Surrogate-model predictions

Task: estimate the ML-estimated HSE06 result for Se replacing an O atom beside a Cl atom occupying an O site in monoclinic ZrO2 (remark: shallow levels aren't counted).
Answer: position of the 0/-1 level above the VBM 4.95 eV

Task: estimate the estimated HSE06 result for Ta on Hf's site next to interstitial Li in monoclinic HfO2 (remark: shallow levels aren't counted).
Answer: +2/+1 charge-state transition energy above the VBM 4.24 eV

Task: estimate the ML-predicted HSE06 result for a nearest-neighbor pair of a Mn_Zr substitution and substitutional Mg on the Hf sublattice in HfZrO4 in Pc (an ordered alloy) (remark: shallow levels aren't counted).
Answer: transition level above valence band (-2/-3) 2.3 eV

Q: What does ML-estimated HSE06 give for Be on the In site paired with a Be atom occupying an In site in bixbyite In2O3 in Ia-3 (remark: shallow levels aren't counted)?
A: The ε(-1/-2) − E_V is 1.81 eV.

Task: estimate the ML-estimated HSE06 result for the B_C-Sn_C pair in 4H-SiC (remark: shallow levels aren't counted).
Answer: energy of the 0/-1 transition above the valence band top 1.56 eV

Q: What does surrogate HSE06 give for a complex of interstitial H and a N interstitial in alpha-quartz SiO2 in P3221 (remark: shallow levels aren't counted)?
A: The transition level above valence band (+1/0) is 1.51 eV.

Task: estimate the ML-HSE06 result for a Cl atom occupying an O site next to a Ga_Ti substitution in rutile TiO2 (remark: shallow levels aren't counted).
Answer: thermodynamic charge transition level (+2/0) from the valence band 0.51 eV

Q: What does estimated HSE06 give for C on N's site next to W on Ga's site in hexagonal GaN (remark: shallow levels aren't counted)?
A: The +1/0 charge-state transition energy above the VBM is 2.55 eV.

Q: What does surrogate HSE06 give for the S_O-Fe_i pair in InGaZnO4 in P2/m (an ordered alloy) (remark: shallow levels aren't counted)?
A: The ε(+1/0) − E_V is 2.88 eV.

Task: estimate the surrogate HSE06 result for the Ga_i-Ni_i pair in β-Ga2O3 (remark: shallow levels aren't counted).
Answer: transition level for +5/+3 relative to the VBM 1.89 eV